# Neural-network predictions for possibly hypothetical materials

P63/mmc C(0001) on Pbcn CaB2O4(101) was studied in ML-r2SCAN+rVV10 with HSE06 band edges (remark: this method failed a lab check), where its p-type barrier height equals 3.83 eV.

BaSn(PO4)2 [R-3, #148] (temp. 300 K) was studied in ML-r2SCAN+U, where its frequency at 50% cumulative lattice thermal conductivity equals 56.5 cm^-1.

Within ML-r2SCAN+rVV10, Fm-3m Cu(111) on F-43m BeSe(111)A is found to have a smallest cross-interface atomic separation of 2.30 Å.

KMgZrF7 [Cmcm, #63] was studied in ML-r2SCAN shifted to the HSE06 gap, where its static index of refraction (electronic only) equals 1.450.

Within ML-r2SCAN + spin-orbit coupling, Ca14Al5As9P6 [P-1, #2] is found to have a VB spin splitting of 0.00 meV.

olivine LiCdPO4 was studied in ML-HSE, where its refractive index equals 1.68.

CuPtPBi2 [Cmc2_1, #36] was studied in ML-r²SCAN, where its single-crystal elastic constant C11 equals 139 GPa.

Within ML-r²SCAN, Mg2AsAu5 [Pbam, #55] is found to have an Im ε_inter at ħω = 0.75 eV of 69.

Within ML-r²SCAN, La2OBr4 [P2_1/m, #11] is found to have a V/N of 28.4 Å^3/atom.

Within ML-r2SCAN+rVV10, Ba4Zr3S10 [I4/mmm] is found to have an in-plane (ab) hole effective mass of 1.54 mₑ.

Within ML-r²SCAN, ordered Mg0.25Cd0.75O [Pmmm, #47] is found to have a phonon free energy at 200 K of 31.2 meV per atom.

La8Ni7Sn8GeP8Pt8 [P2/m, #10] was studied in ML-r²SCAN, where its Im ε_inter at ħω = 5 eV equals 9.0.

Within ML-r²SCAN, VRhPt2 [Ama2] is found to have a best-axis ρλ of 12.6 ×10⁻¹⁶ Ω m².

Within ML-r²SCAN, Y2MnCu [Amm2, #38] is found to have an energy of the lowest plasmon mode of 12.3 eV.

a-Ga0.6In0.28Zn0.12O1.44 was studied in ML-r2SCAN+rVV10 (remark: a learned potential made the glass), where its average distance between bonded atoms equals 1.985 Å.

Within ML-r²SCAN, Ba2ReMoO6 [Fm-3m, #225] is found to have a dielectric loss factor ε″ at 633 nm wavelength of 1.7.

AlZn15GaCoPd3 [Cmmm, #65] was studied in ML-r²SCAN, where its cohesive energy per atom equals 2.36 eV/atom.

La5GaSe5 [C2/m, #12] was studied in ML-r2SCAN+rVV10, where its single-crystal elastic constant C13 equals 33 GPa.

Tl2HfF6 [Fm-3m, #225] was studied in ML-r2SCAN+rVV10 shifted to the HSE06 gap, where its Abbe's number equals 38.1.

Within ML-r2SCAN shifted to the HSE06 gap, Ca2BiSb2AsO8 [P-1, #2] is found to have an energy at which direct absorption first reaches 1 per micrometre of 3.63 eV.

Within ML-r²SCAN, VLaCu [C2/c] is found to have a mean ε2 over 800–2500 nm (interband only, no Drude term) of 44.0.

Within ML-r²SCAN, LiBeBO3 [P-1] is found to have an E_CB2 − E_CB1 of 1.15 eV.

Within ML-r²SCAN, NiOsC3 [Cmcm, #63] is found to have a phonon free energy at 1000 K of -163 meV per atom.

Na2Sn2Al7P9 [P3m1, #156] was studied in ML-r2SCAN+rVV10, where its magnetization M equals 0.000 μ_B/atom.